Surrogate-model predictions

We ran ML-estimated r2SCAN+rVV10 on a film of hexagonal TaB2(10-11) on cubic TiW(111) [bcc (111)] and found that its work of separation is 4.1 J/m^2.
When Cmce Ga(001) on Cmc21 MoP2(111) is calculated with ML-estimated r2SCAN+rVV10, the work of separation is 1.6 J/m^2.
We ran ML-estimated r2SCAN+rVV10 on a film of orthorhombic YGe3(010) on orthorhombic FeP2(010) (remark: this method failed a lab check: work of separation) and found that its work of separation is 2.2 J/m^2.
We ran ML-estimated r2SCAN+rVV10 on a film of tetragonal NbAs(001) on cubic Ca3PN(100) (remark: this method failed a lab check: work of separation) and found that its work of separation is 2.2 J/m^2.
We ran ML-estimated r2SCAN+rVV10 on the CoAl(110)/CaF2(110) interface (remark: this method failed a lab check: a work of adhesion's change between two substrates) and found that its work of separation is 0.6 J/m^2.
We ran ML-estimated r2SCAN+rVV10 on a film of cubic TiC(100) on cubic AgSbF6(100) (remark: this method failed a lab check: work of separation) and found that its work of separation is 1.6 J/m^2.
We ran ML-estimated r2SCAN+rVV10 on Fm-3m Ag(111) on Pnma BaCl2(001) (remark: this method failed a lab check: work of separation) and found that its work of separation is 0.5 J/m^2.
We ran ML-estimated r2SCAN+rVV10 on a film of cubic HfC(100) on monoclinic Y2Si2O7(010) (remark: this method failed a lab check: work of separation) and found that its work of separation is 1.4 J/m^2.
When a film of cubic Fe(110) on hexagonal NbAu2(11-20) is calculated with ML-estimated r2SCAN+rVV10, the work of separation is 4.7 J/m^2.
We ran ML-estimated r2SCAN+rVV10 on a film of tetragonal BaZrN2(001) on orthorhombic Sr2In2O5(100) and found that its work of separation is 2 J/m^2.
When P63/mmc Er(0001) on P63/mmc NiAs(10-11) is calculated with ML-estimated r2SCAN+rVV10, the work of separation is 3.9 J/m^2.
We ran ML-estimated r2SCAN+rVV10 on a film of hexagonal RhTe(10-10) on orthorhombic Pt2Ge3(201) and found that its work of separation is 1.5 J/m^2.
We ran ML-estimated r2SCAN+rVV10 on P4/mmm Ba2Nb5O9(001) on R-3m PdCoO2(01-15) and found that its work of separation is 2.2 J/m^2.
We ran ML-estimated r2SCAN+rVV10 on a film of rhombohedral PdCoO2(01-12) on monoclinic Pt3Si(110) and found that its work of separation is 2.2 J/m^2.
We ran ML-estimated r2SCAN+rVV10 on P63/mmc AgAlO2(11-20) on Pbcn BiVO4(001) and found that its work of separation is 1.4 J/m^2.
When P6/mmm YCu5(10-10) on Im-3m W(110) is calculated with ML-estimated r2SCAN+rVV10, the work of separation is 3.4 J/m^2.
When a film of trigonal SnSe2(0001) on cubic BAs(111)B is calculated with ML-estimated r2SCAN+rVV10, the work of separation is 1 J/m^2.
We ran ML-estimated r2SCAN+rVV10 on a film of cubic PtIn2(111) on orthorhombic Hf3AlN(001) and found that its work of separation is 2.2 J/m^2.
When a film of trigonal Ag2F(01-11) on cubic Pd(110) is calculated with ML-estimated r2SCAN+rVV10, the work of separation is 2.1 J/m^2.
We ran ML-estimated r2SCAN+rVV10 on Pnnm Pd2B(010) on P63mc Ru7B3(11-20) and found that its work of separation is 3.9 J/m^2.
We ran ML-estimated r2SCAN+rVV10 on a film of monoclinic TaAs2(10-1) on cubic PdGa(111) and found that its work of separation is 2 J/m^2.
When R-3 ScCl3(0001) on P-3m1 MgI2(0001) is calculated with ML-estimated r2SCAN+rVV10, the work of separation is 0.2 J/m^2.
We ran ML-estimated r2SCAN+rVV10 on the Co(0001)/NbB(010) interface (remark: this method has passed no lab check, and failed one on pairs that react) and found that its work of separation is 4.4 J/m^2.
When I4/mmm TaNi2(001) on P21/c As2S3(010) is calculated with ML-estimated r2SCAN+rVV10 (remark: this method failed a lab check: work of separation), the work of separation is 2.4 J/m^2.